Machine-learned estimates follow: all values approximate what the named method would give, and none is a calculation or measurement. Some random noise has been added.

ML-HSE06 predicts the pairing energy (isolated neutral defects minus neutral pair, positive if bound) for a complex of a single Cu interstitial and a single Cr interstitial at nearest-neighbour separation in bixbyite Sc2O3 to be 0.9 eV.
When the centre in 4H-SiC resulting from the capture of an interstitial Ru atom by a vacancy left by a missing Si atom is treated with ML-HSE06, the binding energy (separated minus paired, all defects neutral) is 8.9 eV.
The ML-HSE06 functional places the pair binding energy for an extra Na atom between lattice sites adjacent to one Cl atom in an interstitial position in Y2O3 (remark: all defects neutral) at 4.0 eV.
Within ML-HSE06, the pair binding strength (energy by which the neutral pair lies below its separate neutral constituents) for a single Hf interstitial adjacent to substitutional Si on the As site in GaAs comes to about 1.69 eV.
The ML-HSE06 prediction for the complex binding energy (sum of the two neutral formation energies minus that of the neutral pair) of the Si-on-O substitution immediately neighbouring a single C interstitial in polar orthorhombic HfO2 is about 1.84 eV.
The predicted defect binding energy (pair and separate parts all uncharged, positive means bound) for the Fe-on-Mg substitution immediately neighbouring interstitial Fe in rock-salt MgO, using ML-HSE06, is about 2.86 eV.
[ML-HSE06] The binding energy (cost of moving the two defects far apart, all species neutral) for a pair of adjacent defects in La2O3 (P-3m1) comprising one Br atom in place of a host O atom and the Mn_La substitutional defect is 1.3 eV.
Question: For substitutional Y on the Al site as a nearest neighbour of one P atom in place of a host O atom in θ-Al2O3, what is the binding energy (separated minus paired, all defects neutral) in ML-HSE06? Answer: 0.2 eV.
The binding energy (cost of moving the two defects far apart, all species neutral) that ML-HSE06 assigns to the nearest-neighbour configuration of interstitial vanadium and Te substituting for O in MgO is 1.34 eV.
The binding energy (cost of moving the two defects far apart, all species neutral) for Fe substituting for W adjacent to an adsorbed Mo atom in monolayer WS2, according to ML-HSE06, is about 3.71 eV.
For reference, the ML-HSE06 pairing energy (isolated neutral defects minus neutral pair, positive if bound) for the Ru-on-Ga substitution as a nearest neighbour of a single O interstitial in GaP (F-43m) is 0.6 eV.
The defect-pair binding energy (all species neutral, positive for attraction) for a complex of the Br-on-O substitution and one Au atom in place of a host In atom at nearest-neighbour separation in In2O3 (Ia-3), according to ML-HSE06, is 1.73 eV.
For the defect-pair binding energy (all species neutral, positive for attraction) of one Cr atom in an interstitial position directly beside a single C atom replacing As in AlAs (F-43m), ML-HSE06 yields 2.0 eV.
In the ML-HSE06 description of C on the In sublattice paired with interstitial W at nearest-neighbour distance in InGaAs2 (P-4m2), the neutral-state binding energy is 3.06 eV.
Result for one Sc atom in an interstitial position paired with B on the Si sublattice at nearest-neighbour distance in 4H-SiC, ML-HSE06 level, neutral-state binding energy: 4.02 eV.
